Estimated by a model fitted to DFT

formula	symmetry	system	method	remark	result
HfO2	Pca21	C on Hf's site next to Ta on Hf's site	surrogate HSE06	-	pair binding energy for (C_Hf-Ta_Hf)³⁺ formed from C_Hf²⁺ + Ta_Hf¹⁺ (positive means attraction) 0.37 eV
zinc-blende GaAs	F-43m	Ag on Ga's site next to O on As's site	ML-predicted HSE06	shallow levels aren't counted	charge-state transition level (0/1−) under the CBM 1.09 eV
4H-SiC	-	complex formed by sulfur replacing carbon and iron replacing carbon	surrogate HSE06	-	pair binding energy for (Fe_C-S_C)²⁺ formed from Fe_C⁰ + S_C²⁺ (positive means attraction) 0.24 eV
ZrSiO4	I41/amd	C on Zr's site next to Cu on Zr's site	ML-predicted HSE06	-	pair binding energy for (C_Zr-Cu_Zr)³⁻ formed from C_Zr⁰ + Cu_Zr³⁻ (positive means attraction) 0.82 eV
zinc-blende SiGe	#216	complex formed by a vacant silicon site and sulfur replacing germanium, alloy in an ordered configuration	ML-estimated HSE06	-	pair binding energy for (S_Ge-Va_Si)⁰ formed from S_Ge¹⁺ + Va_Si¹⁻ (positive means attraction) 2.53 eV
tetragonal rutile SnO₂	-	complex formed by nitrogen replacing oxygen and molybdenum replacing tin	ML-estimated HSE06	-	pair binding energy for n-type limit, EF = Ec (positive means attraction) 0.95 eV
2H-MoS₂	#194	complex formed by a vacant molybdenum site and iron replacing molybdenum	estimated HSE06	-	pair binding energy for n-type limit, EF = Ec (positive means attraction) 0.09 eV
diamond cubic Si	#227	complex formed by a lithium interstitial and a hydrogen interstitial	ML-predicted HSE06	shallow levels aren't counted	charge-state transition level (2+/0) referenced to the VBM 0.09 eV
rutile GeO2	P42/mnm	K on Ge's site next to interstitial Cu	ML-HSE06	-	pair binding energy for (K_Ge-Cuᵢ)²⁺ formed from K_Ge⁰ + Cuᵢ²⁺ (positive means attraction) 1.16 eV
θ-Al2O3	C2/m	Ga on Al's site next to Re on Al's site	ML-estimated HSE06	shallow levels aren't counted	charge-state transition level (0/1−) referenced to the VBM 5.46 eV
bixbyite In₂O₃	-	complex formed by sodium replacing indium and silver replacing indium	ML-predicted HSE06	shallow levels aren't counted	charge-state transition level (1+/0) referenced to the VBM 0.43 eV
ZnSe (zinc selenide)	#216	interstitial gold (Auᵢ) diffusion, zinc-blende, q = +1	ML-predicted r²SCAN	-	migration barrier 0.45 eV
HfSiO4	I41/amd	I migration by the vacancy mechanism, zircon-type, on O's site, paired with a vacancy of O, charge +1	ML-predicted HSE06	-	migration barrier 4.48 eV
wurtzite GaN	-	complex formed by selenium replacing nitrogen and copper replacing gallium	ML-estimated HSE06	shallow levels aren't counted	charge-state transition level (0/1−) referenced to the VBM 1.27 eV
hexagonal La₂O₃	#164	complex formed by fluorine replacing oxygen and carbon replacing oxygen	surrogate HSE06	-	pair binding energy for (C_O-F_O)¹⁻ formed from C_O²⁻ + F_O¹⁺ (positive means attraction) 0.46 eV
beta-Ga₂O₃	#12	complex formed by a lithium interstitial and titanium replacing gallium	surrogate HSE06	-	pair binding energy for EF = Ev + Eg/2 (positive means attraction) -0.38 eV
C	#227	interstitial iron (Feᵢ) diffusion, diamond-cubic, q = +1	ML-predicted r²SCAN	-	migration barrier 0.98 eV
diamond-cubic Ge	Fd-3m	O on Ge's site next to Zr on Ge's site	ML-HSE06	shallow levels aren't counted	charge-state transition level (1−/2−) referenced to the VBM 0.69 eV
ZnO (zinc oxide)	#186	interstitial arsenic (Asᵢ) diffusion, wurtzite, q = +1	ML-predicted r²SCAN	-	migration barrier 0.86 eV
InGaZnO₄ (indium gallium zinc oxide)	#10	complex formed by a fluorine interstitial and phosphorus replacing oxygen, alloy in an ordered configuration	ML-estimated HSE06	-	pair binding energy for (P_O-Fᵢ)²⁺ formed from P_O³⁺ + Fᵢ¹⁻ (positive means attraction) 2.22 eV
α-quartz SiO₂	-	complex formed by a lithium interstitial and aluminum replacing silicon	ML-HSE06	-	pair binding energy for n-type limit, EF = Ec (positive means attraction) -0.27 eV
monoclinic ZrO₂	-	complex formed by tin replacing zirconium and silicon replacing zirconium	ML-HSE06	-	pair binding energy for (Si_Zr-Sn_Zr)⁰ formed from Si_Zr⁰ + Sn_Zr⁰ (positive means attraction) 0.31 eV
HfZrO4	Pc	Be on Zr's site next to Be on Zr's site, an ordered alloy	estimated HSE06	-	pair binding energy for (Be_Zr-Be_Zr)²⁻ formed from Be_Zr¹⁻ + Be_Zr¹⁻ (positive means attraction) 1.14 eV
zinc-blende GaP	#216	complex formed by a hydrogen interstitial and carbon replacing gallium	surrogate HSE06	shallow levels aren't counted	charge-state transition level (0/1−) referenced to the VBM 2.17 eV
rutile TiO2	P42/mnm	Nb on Ti's site next to Sn on Ti's site	ML-HSE06	shallow levels aren't counted	charge-state transition level (1+/0) referenced to the VBM 3.17 eV
CuAu-I ordered InGaAs2	P-4m2	C on Ga's site next to interstitial vanadium (V, which isn't a vacancy), an ordered alloy	ML-HSE06	-	pair binding energy for p-type limit, EF = Ev (positive means attraction) -0.18 eV
LiTaO₃ (lithium tantalum oxide)	#161	interstitial hafnium (Hfᵢ) diffusion, rhombohedral, q = +2	estimated r²SCAN	-	migration barrier 2.24 eV
wurtzite AlN	-	complex formed by a manganese interstitial and a chlorine interstitial	ML-predicted HSE06	-	pair binding energy for EF = Ev + Eg/2 (positive means attraction) 0.75 eV
AlAs	F-43m	La migration by the vacancy mechanism, zinc-blende, on Al's site, paired with a vacancy of Al, charge -3	ML-predicted r²SCAN	-	migration barrier 2.39 eV
cubic Y₂O₃	#206	complex formed by scandium replacing yttrium and hafnium replacing yttrium	ML-estimated HSE06	shallow levels aren't counted	charge-state transition level (2+/1+) referenced to the VBM 0.34 eV
sphalerite ZnTe	-	complex formed by a carbon interstitial and rhenium replacing zinc	estimated HSE06	shallow levels aren't counted	charge-state transition level (1−/2−) referenced to the VBM 2.03 eV
Si₂N₂O	#36	interstitial manganese (Mnᵢ) diffusion, orthorhombic, q = +3	ML-HSE06	-	migration barrier 0.6 eV